These notes report only estimates from a machine-learned model of what the named methods would give, not calculations or measurements. Some random noise has been added.

Checked the ML-estimated HSE06 incremental binding energy (separate cluster and interstitial minus the combined complex, all neutral) for an extra Mn atom between lattice sites trapped by the dopant-decorated vacancy Sb3V in Si and got about 1.91 eV.
The trapping energy (energy released when the neutral cluster binds one more neutral interstitial) obtained with ML-estimated HSE06 for Ge containing an interstitial Cl atom attached to a monovacancy with two Bi substituted in its first shell is 2.9 eV.
In this work, the pair binding energy (neutral charge states, negative if unbound) for one Co atom in place of a host Si atom and the Ru interstitial in adjacent positions in the SiGe lattice at the ML-estimated HSE06 level is 1.4 eV.
For one Ti atom in an interstitial position bound to a monovacancy with three Ge substituted in its first shell in silicon (remark: all defects neutral), the ML-estimated HSE06 stepwise interstitial binding energy is 3.1 eV.
Entry for the nearest-neighbour configuration of a single Si vacancy and the Nb interstitial in SiGe, ordered as zinc blende (the real alloy is random): ML-estimated HSE06 binding energy (drop in energy from two distant neutral defects to one neutral pair) = 2.0 eV.
System: a single SBi2V defect in germanium; functional: ML-estimated HSE06; total binding energy (energy released on assembling the neutral cluster from isolated neutral defects): about 5.36 eV.
For Bi occupying one Si site as a nearest neighbour of the W-on-Si substitution in SiGe (F-43m), the binding energy (energy released when two neutral defects form a neutral pair) expected from ML-estimated HSE06 is 1.3 eV.
The binding energy obtained with ML-estimated HSE06 for a single Ni interstitial and an interstitial Pd atom on neighbouring sites in silicon (remark: all defects neutral) is 0.86 eV.
